Calculated results with some random noise added

Formula & Space group & Case & Method & Remark & Result \\
\hline
Sc2O3 & Ia-3 & vacancy-mediated calcium diffusion, bixbyite, on Sc's site, paired with a vacancy of Sc, charge -4 & approximate r2SCAN & The guest and the vacancy have formal charges of one sign, so they may repel, and be kept together only by the definition & migration barrier (in all three dimensions) 2.48 eV \\
zinc-blende InP & F-43m & 1NN complex of Se occupying one P site with Sn on the In sublattice & approximate HSE06 & - & transition level above valence band (+1/0) 1.37 eV \\
wurtzite GaN & - & single C atom replacing Ga next to Cd on the Ga sublattice & approximate HSE06 & - & association energy for C_Ga(+1) + Cd_Ga(-1) → C_Ga–Cd_Ga(0) 1.31 eV \\
LaAlO3 & R-3c & Ag migration by the interstitial mechanism, rhombohedral, charge +2, unpaired electrons: 1 & approximate HSE06 & - & migration barrier (in all three dimensions) 1.69 eV \\
β-Si3N4 & - & Mg replacing a Si atom next to substitutional Si on the N sublattice & approximate HSE06 & - & binding energy (positive if they attract) (Mg_Si(-2) + Si_N(+1) → Mg_Si–Si_N(-1)) 0.5 eV \\
HfZrO4 & Pc & W on Hf's site next to Y on Hf's site, an ordered alloy & approximate HSE06 & - & complex binding energy, W_Hf(+1) + Y_Hf(-1) → W_Hf–Y_Hf(0) 0.37 eV \\
α-quartz SiO2 & - & C on O moving with a neighbouring V_O, q = -2 & approximate r2SCAN & The r2SCAN search in the smaller supercell gave a path whose top lies 0.4 eV above this path's highest saddle in that same cell; In r2SCAN a form with the empty site further from the guest, or the host further rearranged, lies up to 0.8 eV below the lowest compact form; The r2SCAN search in 72 sites also met a path whose top is at only about 4.2 eV; The lowest form's or the saddle's largest moves, in the smaller cell and then in HSE06, add up to over 0.8 Å, so HSE06's value is less sure & activation energy for migration (along [0 0 1]) 4.39 eV \\
m-HfO2 & - & nearest-neighbour configuration of Ca substituting for Hf and N on the O sublattice & approximate HSE06 & the host may rearrange around Ca_Hf–N_O(+5); Ca_Hf–N_O(+5) may not be converged; the host may rearrange around Ca_Hf(0); the host may rearrange around N_O(+6); N_O(+6) may not be converged & equilibrium binding energy at the host's own trapped hole's level 1.89 eV \\
diamond-cubic Ge & Fd-3m & As on Ge's site next to Sb on Ge's site & approximate HSE06 & - & +2/0 charge-state transition energy above the VBM 0.92 eV \\
4H-SiC & - & Cl on C's site next to Sc on Si's site & approximate HSE06 & - & thermodynamic charge transition level (-1/-2) from the valence band 3.08 eV \\
rutile SnO2 & - & nearest-neighbour configuration of Zn on the Sn sublattice and Ga substituting for Sn & approximate HSE06 & the host may rearrange around Ga_Sn–Zn_Sn(0); the host may rearrange around Ga_Sn–Zn_Sn(-1) & thermodynamic 0/-1 level above the valence band 1.02 eV \\
bixbyite Y2O3 & - & nearest-neighbour configuration of the Ge_Y substitutional defect and the O_i defect & approximate HSE06 & - & ε(+2/+1) above the valence band maximum 0.57 eV \\
AlAs & F-43m & vacancy-mediated Be_Al (V_Al partner) in charge state -4, zinc-blende & approximate r2SCAN & The guest and the vacancy have formal charges of one sign, so they may repel, and be kept together only by the definition & migration barrier (in all three dimensions) 1.85 eV \\
WSe2 & P63/mmc & migration of interstitial nitrogen, bulk 2H, charge 0, unpaired electrons: 1 & approximate r2SCAN & - & migration barrier (within the (0 0 1) plane) 2.2 eV \\
rock-salt MgO & - & nearest-neighbor pair of the Mg vacancy and B substituting for Mg & approximate HSE06 & - & binding energy (attraction positive) for B_Mg(+1) + v_Mg(-2) → B_Mg–v_Mg(-1) 2.08 eV \\
rutile GeO2 & - & Ga on Ge's site next to Ga on Ge's site & approximate HSE06 & - & -1/-2 ionization level above the VBM 1.06 eV \\
La2O3 & - & Ga on La moving with a neighbouring V_La in charge state -3, hexagonal & approximate r2SCAN & - & migration barrier (within the (0 0 1) plane) 1.6 eV \\
cuprite Cu2O & - & Zn_Cu-V_O complex & approximate HSE06 & - & charge-neutral pair binding energy 0.58 eV \\
wurtzite ZnO & P63mc & nitrogen at an oxygen site & approximate HSE06 & the host may rearrange around N_O(+3) & thermodynamic charge transition level (+3/0) from the valence band 0.59 eV \\
crystalline InGaZnO4, with Ga and Zn ordered in rows & - & Hf_In-F_i pair & approximate HSE06 & Hf_In–F_i can rearrange into a lower defect; F_i can rearrange into a lower defect & binding energy, neutral complex from neutral partners 2.44 eV \\
zinc-blende CdTe & - & In interstitial [+1] & approximate HSE06 & - & energy barrier for diffusion (excluding formation) (in all three dimensions) 1.19 eV \\
rutile TiO2 & - & nearest-neighbour pair of F on the O sublattice and a single O vacancy & approximate HSE06 & sensitive to the host's soft mode; F_O–v_O(+3) may not be converged & binding energy (positive if they attract) (F_O(+1) + v_O(+2) → F_O–v_O(+3)) -0.03 eV \\
BN & F-43m & migration of interstitial Ga, zinc-blende, charge +1 & approximate r2SCAN & - & energy barrier for diffusion (excluding formation) (in all three dimensions) 5.5 eV \\
silicon & - & Al_Si substitution paired with interstitial F & approximate HSE06 & - & binding energy for all-neutral constituents 2.81 eV \\